Machine-learning estimates, not calculations

We ran ML-predicted DFT-HSE06 on a complex of In at the Ga position and the Mn interstitial in β-Ga2O3 [C2/m, monoclinic] and found that its binding energy (positive if they attract) (Fermi level at the conduction band's bottom) is 0.06 eV. When In on Hf's site next to Na on Hf's site in monoclinic HfO2 [P21/c] is calculated with ML-estimated DFT-HSE06, the binding energy (positive if they attract) (In_Hf(0) + Na_Hf(+1) → In_Hf–Na_Hf(+1)) is 0.63 eV. When C on O's site next to Cu on Zn's site in wurtzite ZnO [P63mc] is calculated with estimated DFT-HSE06, the binding energy (positive if they attract) (C_O(+4) + Cu_Zn(0) → C_O–Cu_Zn(+4)) is 1.22 eV. When a complex of a Zr vacancy and the F interstitial in monoclinic ZrO2 [P21/c, monoclinic] is calculated with surrogate DFT-HSE06, the binding energy (positive if they attract) (v_Zr(-4) + F_i(-1) → v_Zr–F_i(-5)) is 0.09 eV. When a complex of B at the Ga position and the Co interstitial in GaN is calculated with ML-DFT-HSE06, the binding energy (positive if they attract) (B_Ga(0) + Co_i(+3) → B_Ga–Co_i(+3)) is 1.38 eV. We ran ML-estimated DFT-HSE06 on a complex of W at the In position and an In vacancy in InP and found that its binding energy (positive if they attract) (between neutral defects) is 2.8 eV. When a complex of Ga at the Mg position and Y at the Mg position in MgO is calculated with estimated DFT-HSE06, the binding energy (positive if they attract) (Fermi level at the valence band's top) is -0.37 eV. We ran ML-predicted DFT-HSE06 on a complex of Ca at the Sn position and Si at the Sn position in cassiterite (SnO2) and found that its binding energy (positive if they attract) (Ca_Sn(-1) + Si_Sn(0) → Ca_Sn–Si_Sn(-1)) is 0.89 eV.